* a-SiO$_2$/a-HfO$_2$ (oxide layer: 50% Ga + 50% Ti): ML-r²SCAN (remark: a learned potential made the glass; this method failed a lab check; the HfO2 is largely crystalline) threshold-voltage change (ΔV$_{TH}$) 0.05 V
* ordered SrMg$_{0.5}$Cd$_{3.5}$Cu$_3$O$_7$ in Cm, Cd$_{\mathrm{i}}$, at the defect's most favorable μ limit: ML-r2SCAN with HSE06 band edges (remark: further charges may be stable) defect formation enthalpy with the Fermi energy at midgap 1.8 eV
* Cc Cu2SiSe3(010) on R-3m CuAlO2(01-12): ML-r2SCAN+rVV10 (remark: this method failed a lab check) work of interfacial separation 0.7 J/m²
* Pbam PbZrO3(100) on Pnma ScAlO3(001): ML-r2SCAN+rVV10 with HSE06 band edges VBO (film − the substrate) 1.9 eV
* crystalline beryllium on a zirconia substrate: ML-r²SCAN (remark: a learned potential made the glass; this method failed a lab check) gate electrode EWF 3.9 eV
* HfMg3 in I4/mmm: ML-r²SCAN intraband plasma frequency 3.9 eV
* NaSbO$_3$ (sodium antimonate) in Pnna: ML-r²SCAN r2SCAN-calculated ε$_{inf}$ 3.4
* FeCO$_2$ in P$\bar{1}$: ML-r²SCAN total (electronic + ionic) dielectric constant 9
* C16H12K2O6 in P21/c, Cl on O's site: ML-DD-RSH-CAM (remark: further charges may be stable) (+1/0) donor level above the valence band 3.8 eV
* HfGa$_2$/zinc oxide (0001) Schottky contact: ML-r2SCAN with HSE06 band edges (remark: this method failed a lab check) Schottky barrier Φ$_n$ -1.0 eV
* Sn$_2$SiSe$_4$ in P2$_1$/c: ML-r2SCAN+rVV10 (remark: without LO-TO splitting) ω$_{max}$(Γ) 438 cm⁻¹
* Hf$_4$NbPd$_3$(1 1 1) slab in P4/mmm: ML-RPBE E$_{ad}$ of C using RPBE 0.7 eV
* TmCuOs$_2$O$_8$ in P2/c: ML-r²SCAN rigidity modulus 52 GPa
* cadmium(0001)–tungsten trioxide (001) interface: ML-r2SCAN+rVV10 with HSE06 band edges Schottky barrier Φ$_n$ 0.3 eV
* melt-quenched amorphous silicon aluminum calcium oxide (Si$_{0.58}$Al$_{0.31}$Ca$_{0.11}$O$_{1.735}$): ML-r2SCAN+rVV10 (remark: a learned potential made the glass) ΔE$_{form}$ -3.1 eV/atom
* Cu(111) on Ta-ended TaB2(0001) (aluminium diboride structure): ML-r2SCAN+rVV10 (remark: this method failed a lab check) work of separation (WoS) 4.4 J/m²